Estimated by a model fitted to DFT

According to surrogate r²SCAN+rVV10, Ni3Si(110)/TeO3(0001) (remark: this method failed a lab check: work of separation) has a work of separation of 4.3 J/m².

At the surrogate r²SCAN+rVV10 level, P-6m2 ZrTe(10-10) on P42/n Zr3Ge(100) shows a work of separation of 1.9 J/m².

At the surrogate r²SCAN+rVV10 level, ScNi2(111)/tetragonal MoO2(100) shows a work of separation of 3.1 J/m².

According to surrogate r²SCAN+rVV10, ScB2(0001)/CdTe(111)B (remark: this method failed a lab check: work of separation) has a work of separation of 2.2 J/m².

At the surrogate r²SCAN+rVV10 level, CuZn(110) deposited on BiOCl(001) (matlockite type) (remark: this method failed a lab check: a work of adhesion's change between two substrates) shows a work of separation of 0.3 J/m².

According to surrogate r²SCAN+rVV10, Ra(110)/Ta3B2(110) has a work of separation of 2 J/m².

According to surrogate r²SCAN+rVV10, RbHgF3(110)/SnO2(110) has a work of separation of 1.1 J/m².

According to surrogate r²SCAN+rVV10, Pmn21 Ag3PS4(010) on I4/mmm Bi2O2Se(101) has a work of separation of 0.4 J/m².

According to surrogate r²SCAN+rVV10, MgAu(100)/MgTe2(100) (remark: this method failed a lab check: work of separation) has a work of separation of 1.7 J/m².

At the surrogate r²SCAN+rVV10 level, YMg(100)/HfW2(111) shows a work of separation of 3.4 J/m².

According to surrogate r²SCAN+rVV10, Sn(100)/Mg(10-10) has a work of separation of 1.3 J/m².

According to surrogate r²SCAN+rVV10, Fm-3m TiN(100) on P63/mmc Os(0001) has a work of separation of 2.7 J/m².

At the surrogate r²SCAN+rVV10 level, NbO(100)/Na2HgO2(001) (remark: this method failed a lab check: work of separation) shows a work of separation of 3.6 J/m².

At the surrogate r²SCAN+rVV10 level, Pt2Ge3(100)/Na2S(111) (remark: this method failed a lab check: work of separation) shows a work of separation of 0.7 J/m².

At the surrogate r²SCAN+rVV10 level, Pm-3m LaZn(110) on R-3m CaCN2(01-12) (remark: this method failed a lab check: work of separation) shows a work of separation of 1.1 J/m².

According to surrogate r²SCAN+rVV10, Zr(10-11)/SnO2(101) (remark: this method failed a lab check: work of separation) has a work of separation of 6.6 J/m².

According to surrogate r²SCAN+rVV10, Bi(0001) deposited on MgF2(110) (rutile type) (remark: this method failed a lab check: a work of adhesion's change between two substrates) has a work of separation of 0.3 J/m².

At the surrogate r²SCAN+rVV10 level, CsBr(110)/YCrO3(100) shows a work of separation of 0.6 J/m².

According to surrogate r²SCAN+rVV10, ε-GaSe(0001)/YOF(0001) has a work of separation of 0.4 J/m².

At the surrogate r²SCAN+rVV10 level, Pd(111) deposited on BeO(11−20) (wurtzite type) (remark: this method failed a lab check: a work of adhesion's change between two substrates) shows a work of separation of 1 J/m².

At the surrogate r²SCAN+rVV10 level, Re(0001) deposited on OsB2(210) (ruthenium diboride type) (remark: this method has passed no lab check, and failed one on pairs that react) shows a work of separation of 4.3 J/m².

According to surrogate r²SCAN+rVV10, P63/mmc Zn(0001) on P-3m1 Rb2PtC2(10-10) (remark: this method failed a lab check: work of separation) has a work of separation of 0.4 J/m².

At the surrogate r²SCAN+rVV10 level, hexagonal NbN(10-11)/MgMoN2(0001) (remark: this method failed a lab check: work of separation) shows a work of separation of 1.6 J/m².

At the surrogate r²SCAN+rVV10 level, CdP2(100)/CuCl(100) shows a work of separation of 0.9 J/m².

At the surrogate r²SCAN+rVV10 level, Ag2BaS2(10-11)/Ag3PSe4(110) shows a work of separation of 0.5 J/m².

According to surrogate r²SCAN+rVV10, ErMg(111)/CaAg(010) has a work of separation of 1.5 J/m².

At the surrogate r²SCAN+rVV10 level, FeAl3Si2(001)/LiF(100) (remark: this method failed a lab check: work of separation) shows a work of separation of 0.6 J/m².

At the surrogate r²SCAN+rVV10 level, LiTl(110)/Sb2TeSe2(0001) (remark: this method failed a lab check: work of separation) shows a work of separation of 0.6 J/m².

According to surrogate r²SCAN+rVV10, P4/nmm TaMoN(001) on R-3m Tl2O(0001) (remark: this method failed a lab check: work of separation) has a work of separation of 1 J/m².

According to surrogate r²SCAN+rVV10, P63/mmc Mo2GaC(0001) on I41/amd YSi2(101) has a work of separation of 3.9 J/m².

At the surrogate r²SCAN+rVV10 level, CsS(010)/ZnTiO3(0001) shows a work of separation of 0.8 J/m².

According to surrogate r²SCAN+rVV10, trigonal GeO2(01-11)/PbSe(110) has a work of separation of 1.1 J/m².